Compound	Space group	Theory	Im ε_inter at ħω = 2 eV
rhombohedral IrRu2Ag	R-3m, #166	ML-DFT (r2SCAN)	35.6
PaTa2Se6S3	P21/m	ML-r²SCAN+rVV10	7.1
monoclinic PdPt4Au	C2/m, #12	ML-DFT (r2SCAN)	19.2
orthorhombic Yb2PmMn4Sn2Ge2	Pmc21, #26	ML-DFT (r2SCAN)	18.9
ZrNi2In2	Pmmn	ML-DFT (r2SCAN)	18.6
VCu2GeTe3S2	P4/nmm	ML-r²SCAN+rVV10	9.1
Ca4Sc2Si3Sb6Pt9	Pm	ML-DFT (r2SCAN)	16.2
Zn3In2Ga4	Fmmm	ML-DFT (r2SCAN)	19.9
orthorhombic Ce3WB7	Cmcm, #63	ML-DFT (r2SCAN)	18.9
tetragonal Pt5Cu4Mg	P4/mmm, #123	ML-DFT (r2SCAN)	16.4
orthorhombic Y2TeP2	Pbam, #55	ML-DFT (r2SCAN)	8.6
Mn7AlPd6Au8	P4mm	ML-DFT (r2SCAN)	15.1
Zr6Ti4Al2Ge4Pd6C	P-62m	ML-DFT (r2SCAN)	21.4
orthorhombic SiFe2Al4	Cmmm, #65	ML-DFT (r2SCAN)	21.0
tetragonal ScNbZnFe4Pd6	P4/mmm, #123	ML-DFT (r2SCAN)	22.3
orthorhombic Ca2La2Al5Zn2Ag2	Cmcm, #63	ML-DFT (r2SCAN)	20.4
tetragonal Pr2BiTe	I41/amd, #141	ML-r²SCAN+rVV10	6.7
hexagonal RuZn15	P-6m2, #187	ML-DFT (r2SCAN)	30.1
HoNi2As2	I4/mmm	ML-DFT (r2SCAN)	14.6
orthorhombic LiSrGa4	Aem2, #39	ML-DFT (r2SCAN)	30.2
orthorhombic Mg2CuZn3	Pmn21, #31	ML-DFT (r2SCAN)	28.5
CrCo3	Pm-3m	ML-DFT (r2SCAN)	44.9
orthorhombic Cu2ZnIn	Pmmn, #59	ML-DFT (r2SCAN)	25.3
hexagonal Ba3Au2Al3	P63/mmc, #194	ML-DFT (r2SCAN)	13.4